Approximate values: calculated results with some random noise added.

Property: metastable ε(+/0) − E$_{v}$; system: C$_{P}$-Zn$_{In}$ in zinc-blende InP; approximate DFT-r2SCAN value: -0.17 eV.
For a system consisting of Mg$_{Hf}$-H$_{i}$ in HfO$_{2}$ (#29), the approximate DFT-HSE06 metastable ε(-/2-) − E$_{v}$ is 5.6 eV.
Using approximate DFT-HSE06, we find that the metastable ε(0/-) − E$_{v}$ for In$_{Hf}$-N$_{O}$ in baddeleyite-type HfO$_{2}$ is about 2.0 eV.
As for As$_{N}$-Be$_{Ga}$ in wurtzite GaN (#186) (remark: As_N–Be_Ga can rearrange into a lower defect), the metastable ε(3+/2+) − E$_{v}$ with approximate DFT-HSE06 comes out at -0.24 eV.
Next is Al on Hf's site next to a vacancy of O in HfZrO4 (Pc, an ordered alloy), where approximate DFT-HSE06 puts the metastable ε(2-/3-) − E$_{v}$ at 5.26 eV.
Next is F$_{O}$-P$_{Si}$ in sinoite (Si$_{2}$N$_{2}$O) (remark: some electrons of F_O–P_Si(-4) may be the host's own; F_O–P_Si(-4) may not be converged), where approximate DFT-r2SCAN puts the metastable ε(3-/4-) − E$_{v}$ at 5.14 eV.
We consider Cl on O's site next to Ge on Al's site in α-Al2O3 (R-3c), for which the approximate DFT-HSE06 metastable ε(+/0) − E$_{v}$ is 4.56 eV.
This section concerns O$_{P}$-O$_{P}$ in cubic GaP, whose metastable ε(-/2-) − E$_{v}$ in approximate DFT-r2SCAN is 1.4 eV.
Note on Si$_{In}$-V$_{In}$ in bixbyite In$_{2}$O$_{3}$ (remark: the host may rearrange around Si_In–v_In(+1)): metastable ε(+/0) − E$_{v}$ with approximate DFT-r2SCAN is 1.59 eV.
The approximate DFT-HSE06 value of the metastable ε(2+/+) − E$_{v}$ for Be$_{B}$-V$_{N}$ in h-BN is about 0.08 eV.
The entry for Hf$_{Si}$-P$_{Si}$ in alpha-quartz SiO$_{2}$ (#154) (remark: Hf_Si–P_Si(-1) has rearranged away from the named sites; the host may rearrange around Hf_Si–P_Si(-1)) records the approximate DFT-r2SCAN metastable ε(0/-) − E$_{v}$ as about 4.3 eV.
Approximate DFT-HSE06 | N$_{C}$-S$_{C}$ in diamond (C) | metastable ε(+/0) − E$_{v}$ | about 4.5 eV
The approximate DFT-r2SCAN prediction for the metastable ε(5+/4+) − E$_{v}$ of N$_{O}$-Ta$_{Hf}$ in m-HfO$_{2}$ (remark: the host may rearrange around N_O–Ta_Hf(+5)) is 0.42 eV.
Approximate PBE0 puts the metastable ε(5+/4+) − E$_{v}$ for the point defect C$_{O}$ in tetragonal rutile SnO$_{2}$ (remark: C_O(+4) may not be converged; the host may rearrange around C_O(+4)) at 1.23 eV.
As for C$_{Al}$-V$_{Al}$ in alpha-Al$_{2}$O$_{3}$ (#167) (remark: the host may rearrange around C_Al–v_Al(-7); C_Al–v_Al(-7) may not be converged), the metastable ε(6-/7-) − E$_{v}$ with approximate DFT-r2SCAN comes out at about 6.49 eV.
As for N$_{O}$-V$_{O}$ in ferroelectric orthorhombic HfO$_{2}$ (remark: a level of N_O–v_O may be missing), the metastable ε(-/2-) − E$_{v}$ with approximate DFT-r2SCAN comes out at 5.03 eV.
Our approximate DFT-r2SCAN estimate of the metastable ε(0/-) − E$_{v}$ for C$_{O}$-H$_{i}$ in ferroelectric orthorhombic HfO$_{2}$ is about 2.18 eV.
The approximate DFT-r2SCAN result for the metastable ε(3-/4-) − E$_{v}$ of V$_{O}$-V$_{O}$ in o-HfO$_{2}$ (#29) is 4.60 eV.
